Estimates from a network trained on simulations for materials that may not exist

crystal & symmetry & system & method & remark & result \\
\hline
IrS₂ bilayer (space group No. 160) & - & - & ML-r2SCAN+rVV10 & this method failed a lab check & separation work 0.558 J/m² \\
BaMgO2 & Cmcm & interstitial O, in the growth that favours it most & ML-r2SCAN with HSE06 band edges & further charges may be stable & formation energy ΔE_f with the Fermi level at the center of the bandgap 1.48 eV \\
Pa3̄ ZnSe₂(100)/F4̄3m ZnS(110) heterointerface & - & - & ML-r2SCAN+rVV10 with HSE06 band edges & - & hole barrier from ZnSe₂ into ZnS 1.05 eV \\
La2Au6In & P-3m1 & - & ML-r²SCAN & - & modulus of rigidity 17.4 GPa \\
Ag2HgSiTeSe3 & Cm & Se vacancy, in the growth that favours it most & ML-r2SCAN+rVV10 with HSE06 band edges & further charges may be stable & formation energy ΔE_f with the Fermi level at the center of the bandgap 1.14 eV \\
cubic Fr₃OI & No. 221 & - & ML-r²SCAN & - & B_0 15.4 GPa \\
Ga4TiO8 & C2/m & neutral Ga vacancy, Ga-rich & ML-r²SCAN & - & formation energy 8.87 eV \\
single-layer MoTe₂ on an Ag(110) electrode & - & - & ML-r2SCAN+rVV10 with HSE06 band edges & this method failed a lab check & electron barrier height 0.40 eV \\
orthorhombic LaNbO₄ & No. 52 & (101)-oriented surface & ML-r²SCAN & - & surface energy σ 0.95 J/m² \\
Zr3Be4Al4Mo & P3m1 & - & ML-r²SCAN & - & formation energy from the elements -0.36 eV atom⁻¹ \\
monoclinic Ca₅CdO₆ & No. 12 & (111̄)-oriented surface & ML-r²SCAN & - & ionization energy 4.27 eV \\
non-crystalline GaAsTeS (atomic ratio Ga:As:Te:S = 12:21:47:20) & - & - & ML-r2SCAN+D3 & a learned potential made the glass & estimated bandgap energy with band tails omitted 1.11 eV \\